Formula & Functional & Remark & Predicted Tauc gap [eV] \\
\hline
amorphous Ge26Te74 & ML-r2SCAN with HSE06's shift & a learned potential made the glass; this method failed a lab check & 0.56 \\
amorphous B58Hf24Ta18 oxynitride with 45% N & ML-r2SCAN with HSE06's shift & a learned potential made the glass; this method failed a lab check & 3.63 \\
amorphous Sn84B16 oxide & ML-r2SCAN with HSE06's shift & a learned potential made the glass; this method failed a lab check & 2.44 \\
a-Ta$_{0.73}$La$_{0.18}$Al$_{0.09}$O$_{2.23}$ & ML-r2SCAN with HSE06's shift & a learned potential made the glass; this method failed a lab check & 4.81 \\
a-Ag$_{0.1}$Ge$_{0.13}$Te$_{0.31}$Se$_{0.46}$ & ML-r2SCAN with HSE06's shift & a learned potential made the glass; this method failed a lab check & 0.76 \\
amorphous hafnium aluminum scandium oxynitride (Al/(Hf+Al+Sc) = 0.32, Sc/(Hf+Al+Sc) = 0.23, N/(N+O) = 0.48) & ML-r2SCAN with HSE06's shift & a learned potential made the glass; this method failed a lab check & 3.55 \\
a-La$_{0.33}$Hf$_{0.32}$Ta$_{0.23}$Zr$_{0.12}$O$_{1.95}$ & ML-r2SCAN with HSE06's shift & a learned potential made the glass; this method failed a lab check & 5.11 \\
amorphous Zn30Sn29In28Zr13 oxide & ML-r2SCAN with HSE06's shift & a learned potential made the glass; this method failed a lab check & 2.65 \\